# ML estimates for real and hypothetical materials (not calculations)

ML-HSE run on ZrRhSb (F-43m), tin replacing antimony (remark: further charges may be stable) finished: transition level above valence band (0/-1) = 0.0 eV
ML-DD-RSH-CAM run on ordered In0.875Al0.125P (F-43m), yttrium replacing aluminum (remark: further charges may be stable) finished: transition level above valence band (0/-1) = 2.2 eV
ML-r2SCAN with HSE06 band edges run on Sc2(CN2)3 (R-3c), N vacancy (remark: further charges may be stable) finished: transition level above valence band (0/-1) = 3.9 eV
ML-DD-RSH-CAM run on LiHoCdP2 (Pnma), C on P's site (remark: further charges may be stable; 4f levels left out) finished: transition level above valence band (0/-1) = 0.0 eV
ML-DD-RSH-CAM run on ordered AgIn0.5Al0.5Te2 (I-4), tin replacing indium (remark: further charges may be stable) finished: transition level above valence band (0/-1) = 1.5 eV
ML-DD-RSH-CAM run on chalcopyrite magnesium germanium phosphide, lithium replacing magnesium (remark: further charges may be stable) finished: transition level above valence band (0/-1) = 0.1 eV
ML-HSE run on BaB2Se4 (Cccm), arsenic replacing selenium (remark: further charges may be stable) finished: transition level above valence band (0/-1) = 1.4 eV
ML-r2SCAN with HSE06 band edges run on kesterite-type Ag2ZnGeSe4, aluminum replacing germanium (remark: further charges may be stable) finished: transition level above valence band (0/-1) = 0.0 eV
ML-r2SCAN+rVV10 with HSE06 band edges run on indium monotelluride (InTe) (R3m), antimony replacing tellurium (remark: further charges may be stable) finished: transition level above valence band (0/-1) = 0.0 eV
ML-r2SCAN with HSE06 band edges run on YTaO4 (P2/c), Co on Y's site (remark: further charges may be stable) finished: transition level above valence band (0/-1) = 1.8 eV
ML-HSE run on Ge(SO3)2 (P21/c), indium replacing germanium (remark: further charges may be stable) finished: transition level above valence band (0/-1) = 1.6 eV
ML-DD-RSH-CAM run on ZnHfNb2O8 (P2), antisite niobium on the hafnium sublattice (remark: further charges may be stable) finished: transition level above valence band (0/-1) = 4.8 eV
ML-HSE run on CdGa4As4Se (R3m), N on Se's site (remark: further charges may be stable) finished: transition level above valence band (0/-1) = 0.0 eV
ML-HSE run on YAl3C3 (P63/mmc), Pt on Al's site (remark: further charges may be stable) finished: transition level above valence band (0/-1) = 0.5 eV
ML-HSE run on niobium trisulfide (NbS3) (P21/c), iodine replacing sulfur (remark: further charges may be stable) finished: transition level above valence band (0/-1) = 0.7 eV
ML-HSE run on SrGa2Ge2O8 (P21/c), Co on Ga's site (remark: further charges may be stable) finished: transition level above valence band (0/-1) = 3.1 eV
ML-HSE run on SiTe2Se2 (P21), aluminum replacing silicon (remark: further charges may be stable) finished: transition level above valence band (0/-1) = 0.3 eV
ML-HSE run on ordered Ga0.5Al0.5P (P-4m2), nickel replacing gallium (remark: further charges may be stable) finished: transition level above valence band (0/-1) = 0.6 eV
ML-HSE run on Cs(NH3)BH4 (P21/c), vacancy on the hydrogen sublattice (remark: further charges may be stable) finished: transition level above valence band (0/-1) = 5.8 eV
ML-HSE run on AuGeAs (C2), sulfur replacing arsenic (remark: further charges may be stable) finished: transition level above valence band (0/-1) = 0.6 eV
ML-r2SCAN with HSE06 band edges run on Ti(SeO3)2 (P21/c), nitrogen replacing oxygen (remark: further charges may be stable) finished: transition level above valence band (0/-1) = 1.7 eV
ML-r2SCAN+rVV10 with HSE06 band edges run on MgBeTe2 (Pmn21), tellurium self-interstitial (remark: further charges may be stable) finished: transition level above valence band (0/-1) = 1.9 eV
ML-r2SCAN with HSE06 band edges run on calcium azide (Ca(N3)2) (Fddd), vacancy on the nitrogen sublattice (remark: further charges may be stable) finished: transition level above valence band (0/-1) = 4.5 eV
ML-HSE run on RuTeSe (Pmn21), vacancy on the tellurium sublattice (remark: further charges may be stable) finished: transition level above valence band (0/-1) = 0.6 eV
ML-HSE run on Al4SnO7 (Pmn21), vanadium replacing aluminum (remark: further charges may be stable) finished: transition level above valence band (0/-1) = 4.2 eV
ML-HSE run on NaLi3SiO4 (I41/a), chlorine replacing oxygen (remark: further charges may be stable) finished: transition level above valence band (0/-1) = 5.5 eV
ML-HSE run on Ra3In2UO9 (P-3m1), nitrogen replacing oxygen (remark: further charges may be stable) finished: transition level above valence band (0/-1) = 1.5 eV
ML-HSE run on Li3BSe3 (Pnma), germanium replacing selenium (remark: further charges may be stable) finished: transition level above valence band (0/-1) = 2.4 eV
ML-HSE run on magnesium metasilicate (MgSiO3) (R-3), gold replacing magnesium (remark: further charges may be stable) finished: transition level above valence band (0/-1) = 4.7 eV
ML-r2SCAN with HSE06 band edges run on zirconia (ZrO2) (Pca21), yttrium replacing zirconium (remark: further charges may be stable) finished: transition level above valence band (0/-1) = 0.7 eV
ML-DD-RSH-CAM run on Cd7Zn8SnSe8S8 (P1), magnesium replacing tin (remark: further charges may be stable) finished: transition level above valence band (0/-1) = 1.9 eV
ML-HSE run on zirconium(IV) nitride (Zr3N4) (I-43d), nitrogen self-interstitial (remark: further charges may be stable) finished: transition level above valence band (0/-1) = 0.7 eV